ML estimates (not calculations)

At the ML-r²SCAN on a learned potential's paths level, Zn migration by the vacancy mechanism in Zn7SrTi8O24 (space group I4mm) (charge: 2, path: the easiest) shows a migration barrier of 0.9 eV.
According to ML-HSE06 on a learned potential's paths, Si hopping between interstitial positions in Pt1 Si1 Ti1 (space group F-43m, no. 216) (path: the easiest) has a migration barrier of 1.4 eV.
According to ML-r²SCAN on a learned potential's paths, Ge migration by the interstitial mechanism in Ti2Be3Ge (space group P63/mmc) (path: the easiest) has a migration barrier of 0.7 eV.
At the ML-HSE06 on a learned potential's paths level, O migration by the vacancy mechanism in Na2WO4 (space group P-1) (charge: -2, path: the easiest) shows a migration barrier of 0.6 eV.
At the ML-r²SCAN on a learned potential's paths level, Ni hopping between interstitial positions in Ni2 Sr1 Ti1 (space group P4/mmm, no. 123) (path: the easiest) shows a migration barrier of 0.5 eV.
According to ML-r²SCAN on a learned potential's paths, vacancy-mediated Ni self-diffusion in Ga1 Ni2 (space group Pnma, no. 62) (path: the easiest) has a migration barrier of 0.9 eV.
At the ML-HSE06 on a learned potential's paths level, vacancy-mediated Sn self-diffusion in Ge1 Sn1 Te2 (space group Pm, no. 6) (ion charge: 2, path: the easiest) shows a migration barrier of 1.4 eV.
At the ML-r²SCAN on a learned potential's paths level, vacancy-mediated Ti self-diffusion in Al2 Ge1 Ti1 (space group P4_2/mmc, no. 131) (path: the easiest) shows a migration barrier of 2.1 eV.
At the ML-r²SCAN on a learned potential's paths level, vacancy-mediated Se self-diffusion in S1 Sb2 Se3 Si1 (space group Fm-3m, no. 225) (path: the easiest) shows a migration barrier of 0.7 eV.
At the ML-r²SCAN on a learned potential's paths level, Al migration by the vacancy mechanism in Al(OH)3 (space group P21/c) (charge: 3, path: the easiest) shows a migration barrier of 1.9 eV.
According to ML-r²SCAN on a learned potential's paths, vacancy-mediated B self-diffusion in B2 Ti1 (space group P6/mmm, no. 191) (path: the easiest) has a migration barrier of 1.7 eV.
According to ML-r²SCAN on a learned potential's paths, vacancy-mediated Mn self-diffusion in Ca13 Cu5 Mn8 Pt2 (space group Imm2, no. 44) (path: the easiest) has a migration barrier of 1.0 eV.
According to ML-HSE06 on a learned potential's paths, vacancy-mediated O self-diffusion in O12 Te3 W1 (space group R-3, no. 148) (ion charge: 1, path: the easiest) has a migration barrier of 1.5 eV.
At the ML-r²SCAN on a learned potential's paths level, vacancy-mediated O self-diffusion in B2 Co4 La1 O9 (space group P2_1, no. 4) (ion charge: -2, path: the easiest) shows a migration barrier of 0.7 eV.
According to ML-r²SCAN on a learned potential's paths, vacancy-mediated O self-diffusion in Hf3 O8 Ti1 (space group Immm, no. 71) (path: the easiest) has a migration barrier of 0.9 eV.
At the ML-r²SCAN on a learned potential's paths level, Ca migration by the vacancy mechanism in Ca2Li2O7 (space group Imma) (charge: 2, path: the easiest) shows a migration barrier of 1.2 eV.
According to ML-r²SCAN+U on a learned potential's paths, vacancy-mediated La self-diffusion in Cr1 La1 O6 W1 (space group P-31c, no. 163) (ion charge: 3, path: the easiest) has a migration barrier of 2.9 eV.
At the ML-r²SCAN on a learned potential's paths level, Gd migration by the vacancy mechanism in Gd3Sc5O12 (space group Ia-3d) (charge: 3, path: the easiest) shows a migration barrier of 2.8 eV.
According to ML-HSE06 on a learned potential's paths, Na hopping between interstitial positions in Na8 Nb7 O24 Ta1 (space group R3, no. 146) (ion charge: 1, path: the easiest) has a migration barrier of 0.7 eV.
At the ML-r²SCAN on a learned potential's paths level, vacancy-mediated Al self-diffusion in Al1 La3 O16 Ta4 (space group R3, no. 146) (ion charge: 3, path: the easiest) shows a migration barrier of 2.5 eV.
According to ML-r²SCAN on a learned potential's paths, vacancy-mediated O self-diffusion in N2 O3 (space group P-42_1c, no. 114) (ion charge: -2, path: the easiest) has a migration barrier of 0.5 eV.
At the ML-r²SCAN on a learned potential's paths level, S migration by the interstitial mechanism in Rh3Si2S2 (space group R-3m) (path: the easiest) shows a migration barrier of 0.7 eV.
According to ML-r²SCAN on a learned potential's paths, vacancy-mediated Ge self-diffusion in Au6 Co1 Ge3 Mn2 O2 Y1 (space group R3m, no. 160) (path: the easiest) has a migration barrier of 1.1 eV.
At the ML-HSE06 on a learned potential's paths level, vacancy-mediated Mg self-diffusion in Mg1 P4 (space group P2_1/c, no. 14) (ion charge: 2, path: the easiest) shows a migration barrier of 1.8 eV.
According to ML-r²SCAN on a learned potential's paths, Li migration by the vacancy mechanism in Li4Ge (space group P213) (charge: 2, path: the easiest) has a migration barrier of 0.1 eV.
At the ML-r²SCAN on a learned potential's paths level, vacancy-mediated Pd self-diffusion in Al1 Mg2 Pd2 (space group P4/mbm, no. 127) (path: the easiest) shows a migration barrier of 1.4 eV.
At the ML-r²SCAN on a learned potential's paths level, U hopping between interstitial positions in Ce1 Cs1 Rb1 Se6 U1 (space group Pc, no. 7) (ion charge: 2, path: the easiest) shows a migration barrier of 1.0 eV.
According to ML-r²SCAN on a learned potential's paths, vacancy-mediated Y self-diffusion in C1 Co2 In2 Y2 (space group C2/m, no. 12) (path: the easiest) has a migration barrier of 1.8 eV.
According to ML-r²SCAN on a learned potential's paths, Zn hopping between interstitial positions in B2 Fe3 Zn1 (space group C2/m, no. 12) (path: the easiest) has a migration barrier of 0.3 eV.
According to ML-r²SCAN on a learned potential's paths, vacancy-mediated Zn self-diffusion in Sc1 Ti2 Zn4 (space group I4/mmm, no. 139) (path: the easiest) has a migration barrier of 0.5 eV.
At the ML-r²SCAN on a learned potential's paths level, vacancy-mediated Cd self-diffusion in Cd1 P2 (space group C2/c, no. 15) (ion charge: 2, path: the easiest) shows a migration barrier of 0.8 eV.
According to ML-r²SCAN+rVV10 on a learned potential's paths, Ca hopping between interstitial positions in Ca2 N1 (space group R-3m, no. 166) (path: the easiest) has a migration barrier of 0.6 eV.